Estimates, from a fitted model

Columns: ML-estimated elastic constant C12 [gigapascals]; ML-estimated volume per atom [Å³]; ML-estimated bulk modulus [GPa]; ML-estimated melting point [K]; ML-estimated enthalpy of formation from the elements [eV atom⁻¹]
Fe2.925Ca0.081Mg0.069In0.3Al1.6Si3O12 is 112, 9.77, 178, 1695, -2.7
Nd4Pd3Se12 is 44.9, 22.8, 68, 1358, -1.3
SmS0.99O0.01 is 11.7, 23.1, 57, 2419, -2.3
CaPd2O3 is 103, 12.21, 149, 1717, -1.6
Mo3Sb6.4Te0.6 is 74, 22.2, 113, 1479, -0.13
Ti0.48V0.52 is 105, 15.65, 123, 1693, -0.02
YNi2B1.8Ga0.2C is 145, 11.21, 181, 1935, -0.51
trigonal Pt2Ca5O9 (P321, No. 150) is 95, 12.64, 127, 1927, -2.4